Estimates, from a fitted model

# ML-estimated Debye characteristic temperature [K]; ML-estimated formation enthalpy [eV/atom]; ML-estimated total thermal conductivity [W/mK]; ML-estimated melting point [K]; ML-estimated volume per atom V₀ [Å³]
Co2W3Se2N10: 275, 0.07, 6.5, 1004, 15.43
LaRuAsSe: 285, -1.26, 3.92, 1756, 21.8
V0.88Ta0.12: 337, -0.06, 21.9, 2089, 14.32
Ir0.58Rh0.3492Mn0.0108Se2 (#205): 236, -0.43, 2.90, 1407, 18.72
H2C6I2ClF: 159, -0.01, 1.74, 521, 17.78
GdPd2Sn: 203, -0.91, 10.0, 1626, 19.22
MnSn0.1667Ge0.1583As0.0083C0.3333: 405, -0.13, 4.21, 1400, 12.34
Pm-3m Sc3SnGe: 381, -0.89, 8.3, 2054, 21.4
SmHg: 170, -0.60, 13.1, 1466, 26.2
NbTiC4Si2: 618, -0.30, 28.3, 2140, 11.49
ErV2As20: 286, -0.21, 1.52, 989, 20.6
HfCo0.8Ir0.2Sb: 321, -0.77, 7.8, 1974, 18.76
Ru2MnGa: 427, -0.29, 15.1, 1900, 13.45
KZr2CuTe6: 158, -0.88, 0.72, 1242, 30.3
Pt0.73Rh0.27: 284, 0.02, 62, 1888, 14.71
Tb4ZnIr: 200, -0.52, 0.90, 1298, 25.1
DyAs3Al7: 340, -0.41, 11.9, 1215, 19.48
Ca0.4Sr0.6Pd3P: 226, -0.85, 14.9, 1447, 17.31
Tm0.9Er0.1P: 342, -1.72, 3.96, 2643, 22.0
IrSi2: 307, -0.50, 44.0, 1769, 15.04
Lu0.99Zr0.01: 180, -0.11, 13.1, 1882, 29.6
CePdCu4 (#216): 272, -0.29, 27.9, 1269, 15.34
SrAg0.01Cu1.99As2: 269, -0.60, 14.8, 1284, 18.90
CaGa2Pd: 275, -0.71, 28.8, 1119, 19.13
Bi2Zn3: 158, -0.02, 1.81, 727, 25.7
RuSbS: 420, -0.47, 10.4, 1545, 18.11
Ca6ReS12: 304, -1.57, 1.76, 1296, 22.3
TbOs2: 261, -0.27, 10.3, 2571, 17.89
Ca2Be0.05Cd0.95As2: 284, -1.00, 1.44, 1482, 25.1
Nb0.9Rh0.1: 296, -0.12, 28.1, 2111, 17.50
FeNi2Rh: 401, -0.12, 84, 1622, 12.08
SrZnSbF: 230, -1.90, 1.63, 1321, 22.0